Crystal, Space group, Theory, Result
Ag8SnTe6, Pmn21, ML-r²SCAN+rVV10 shifted to the HSE06 gap, estimated energy difference ΔE (absorption onset minus band gap) 0.108 eV
UBeZnBO6, Cmmm, ML-DFT (r2SCAN), net spin moment 0.000 μ_B/atom
La5Cu6Ni4Pt5, P2, ML-DFT (r2SCAN), Fermi-surface rms average of vF 2.87 ×10⁵ m/s
Ca5Sb2, C2/c, ML-r²SCAN+rVV10, volume-specific absorption cross-section σ_abs/V of a small sphere in H₂O (700–1350 nm) 7.89 μm²/μm³